Estimates, from a fitted model

# ML-estimated forbidden gap [eV]; ML-estimated room-temperature thermal conductivity [W/m·K]; ML-estimated static dielectric constant ε(0); ML-estimated characteristic Debye temperature [K]
CsIn0.33Ga0.67O0.052 is 0.67 0.53 15.2 130
LiTa0.2Nb0.8O3 (R3c, No. 161) is 3.9 3.30 42.9 510
LuGaTeO6 is 4.4 5.9 11.8 460
Sr3FeRhO6 is 1.5 2.19 13.4 390
Sr3SbS0.042O0.018N0.92 is 1.1 1.68 25.4 290
ZrVCu3S3 (R3m) is 0.9 1.86 15.3 320
BaCr2TeS9 is 1.3 1.01 13.2 250
Li2SnSm6O12 is 4.8 1.57 20.3 390
CeAs2BiO8 is 3.1 2.40 19.1 360
YbMoO4Br is 3.0 2.86 10.2 270
Zr0.95Hf0.05S3 is 2.0 4.68 10.1 290
Sr2HN is 1.9 2.72 15.6 320
LiCaScF6 is 9.8 4.14 7.6 470
Ni1.98Mn0.02Te3O8 is 3.8 2.21 10.1 320
Sc0.9Ce0.1TlS2 is 1.5 1.28 30.3 250
Sn0.37Ga0.63O2 is 3.8 14.3 12.3 520